Calculated results with some random noise added

approximate DFT-HSE06 predicts that the nitrogen-nitrogen pair (N_C–N_C) in β-SiC has a binding energy for neutral defects (positive = bound) of -0.1 eV.
approximate DFT-HSE06 predicts that the yttrium-sulfur pair (Y_Al–S_N) in AlN has a binding energy for S_N^{+1} + Y_Al^{0} -> (S_N–Y_Al)^{+1} (positive = bound) of -0.72 eV.
approximate DFT-HSE06 predicts that the carbon-boron pair (C_N–B_Si) in β-Si3N4 [P6_3/m, hexagonal] has a binding energy for E_F at midgap (positive = bound) of -0.35 eV.
approximate DFT-HSE06 predicts that the zirconium-sulfur pair (Zr_Si–S_O) in quartz (SiO2) [P3_221, trigonal] (remark: S_O–Zr_Si(+3) may not be converged; S_O(+2) may not be converged; the host may rearrange around S_O(+2)) has a binding energy for S_O^{+2} + Zr_Si^{0} + h⁺ -> (S_O–Zr_Si)^{+3} (positive = bound) of 2.6 eV.
approximate DFT-HSE06 predicts that the vacancy-tin pair (Va_Ga–Sn_Ga) in GaAs (remark: Sn_Ga–v_Ga can rearrange into a lower defect; v_Ga can rearrange into a lower defect) has a binding energy for neutral defects (positive = bound) of 1.69 eV.
approximate DFT-HSE06 gives the hydrogen-hydrogen pair (H_i–H_i) in ordered Hf0.5Zr0.5O2 [Pc, monoclinic] (ordered alloy structure) a binding energy for neutral defects (positive = bound) of 3.46 eV.
approximate DFT-HSE06 gives the chlorine-carbon pair (Cl_O–C_Al) in sapphire (Al2O3) (remark: C_Al–Cl_O(-4) can rearrange into a lower defect; C_Al–Cl_O(-4) has rearranged away from the named sites; C_Al–Cl_O(-4) may not be converged; C_Al–Cl_O can rearrange into a lower defect; the host may rearrange around C_Al(-3); the host may rearrange around Cl_O(-1)) a binding energy for C_Al^{-3} + Cl_O^{-1} -> (C_Al–Cl_O)^{-4} (positive = bound) of 5.7 eV.
approximate DFT-HSE06 gives the titanium-strontium pair (Ti_Hf–Sr_Hf) in ferroelectric orthorhombic HfO2 (remark: the host may rearrange around Sr_Hf–Ti_Hf(0)) a binding energy for Sr_Hf^{0} + Ti_Hf^{0} -> (Sr_Hf–Ti_Hf)^{0} (positive = bound) of 0.66 eV.
approximate DFT-HSE06 gives the vacancy-silicon pair (Va_O–Si_Ga) in β-Ga2O3 (remark: Si_Ga–v_O(+3) has rearranged away from the named sites) a binding energy for Si_Ga^{+1} + Va_O^{+2} -> (Si_Ga–Va_O)^{+3} (positive = bound) of 0 eV.
approximate DFT-HSE06 predicts that the germanium-arsenic pair (Ge_C–As_C) in diamond (C) (remark: As_C–Ge_C(-1) has rearranged away from the named sites; the host may rearrange around As_C–Ge_C(-1)) has a binding energy for E_F at the CBM (positive = bound) of -0.08 eV.
approximate DFT-HSE06 gives the zinc-sodium pair (Zn_i–Na_Zn) in ZnO (remark: Na_Zn–Zn_i(+1) has rearranged away from the named sites; a level of Na_Zn may be missing) a binding energy for neutral defects (positive = bound) of 4.12 eV.
approximate DFT-HSE06 predicts that the vacancy-nitrogen pair (Va_In–N_P) in InP (remark: N_P–v_In(+1) can rearrange into a lower defect; the host may rearrange around N_P–v_In(+1); N_P–v_In can rearrange into a lower defect; v_In(0) can rearrange into a lower defect; the host may rearrange around v_In(0); v_In can rearrange into a lower defect) has a binding energy for N_P^{0} + Va_In^{0} + h⁺ -> (N_P–Va_In)^{+1} (positive = bound) of 1.5 eV.
approximate DFT-HSE06 gives the lithium-gold pair (Li_i–Au_Si) in Si a binding energy for Au_Si^{0} + Li_i^{+1} -> (Au_Si–Li_i)^{+1} (positive = bound) of 0.34 eV.
approximate DFT-HSE06 predicts that F on O's site next to Ga on Zr's site in monoclinic ZrO2 [P21/c] has a binding energy for E_F at midgap (positive = bound) of 0.64 eV.
approximate DFT-HSE06 predicts that the vacancy-fluorine pair (Va_O–F_O) in rutile TiO2 (remark: sensitive to the host's soft mode) has a binding energy for F_O^{0} + Va_O^{+1} -> (F_O–Va_O)^{+1} (positive = bound) of -0.39 eV.
approximate DFT-HSE06 predicts that the manganese-carbon pair (Mn_Ga–C_N) in GaN has a binding energy for C_N^{-1} + Mn_Ga^{+1} -> (C_N–Mn_Ga)^{0} (positive = bound) of 1.27 eV.
approximate DFT-HSE06 predicts that the vacancy-nitrogen pair (Va_S–N_S) in 2H-MoS2 has a binding energy for N_S^{0} + Va_S^{0} -> (N_S–Va_S)^{0} (positive = bound) of 1.13 eV.
approximate DFT-HSE06 predicts that the vacancy-sodium pair (Va_O–Na_Mg) in MgO has a binding energy for Na_Mg^{-1} + Va_O^{+1} -> (Na_Mg–Va_O)^{0} (positive = bound) of 0.92 eV.